Estimates for ideal, clean interfaces

Na2S(111) with a SnO2(100) overlayer; surrogate r2SCAN+rVV10; work of separation per unit area 0.6 J m-2
KErTe2(0001) with a SrZnF4(112) overlayer; surrogate r2SCAN+rVV10; work of separation per unit area 0.4 J m-2
AgScO2(01-12) with a CuS(0001) overlayer; surrogate r2SCAN+rVV10 (remark: this method failed a lab check: work of separation); work of separation per unit area 0.9 J m-2
AlWO4(20-1) with a NiMnSb(110) overlayer; surrogate r2SCAN+rVV10 (remark: this method failed a lab check: work of separation); work of separation per unit area 1.2 J m-2
Ru2B3(10-10) with a Pd16S7(110) overlayer; surrogate r2SCAN+rVV10; work of separation per unit area 3.3 J m-2
Pt2Ge(10-10) with an YGe3(010) overlayer; surrogate r2SCAN+rVV10; work of separation per unit area 3.3 J m-2
RuAl(110) on a CeO2(110) substrate; surrogate r2SCAN+rVV10 (remark: this method failed a lab check: a work of adhesion's change between two substrates); interface separation energy 2 J m-2
CaMgC2O6(10-14) with a Pa(101) overlayer; surrogate r2SCAN+rVV10 (remark: this method failed a lab check: work of separation); work of separation per unit area 1 J m-2
P-3m1 Sc2C(0001) on C2/c SnNb2O6(100); surrogate r2SCAN+rVV10 (remark: this method failed a lab check: work of separation); work of separation per unit area 1.5 J m-2
NiF2(100) with a Ti2O3(11-20) overlayer; surrogate r2SCAN+rVV10 (remark: this method failed a lab check: work of separation); work of separation per unit area 2.3 J m-2
Ta(110) on a PbF2(110) substrate; surrogate r2SCAN+rVV10 (remark: this method failed a lab check: a work of adhesion's change between two substrates); interface separation energy 1.6 J m-2
RbO(001) with a RbLaS2(10-14) overlayer; surrogate r2SCAN+rVV10; work of separation per unit area 0.2 J m-2
LaCuO3(11-20) with a ZrGe2(010) overlayer; surrogate r2SCAN+rVV10; work of separation per unit area 4.4 J m-2
BaZrO3(110) with an YSb(100) overlayer; surrogate r2SCAN+rVV10 (remark: this method failed a lab check: work of separation); work of separation per unit area 1.4 J m-2
Ni(111) on a Ta2C(01−11) substrate; surrogate r2SCAN+rVV10 (remark: this method has passed no lab check, and failed one on pairs that react); interface separation energy 4.3 J m-2
Lu(0001) with a Nb2GaC(10-10) overlayer; surrogate r2SCAN+rVV10; work of separation per unit area 2.8 J m-2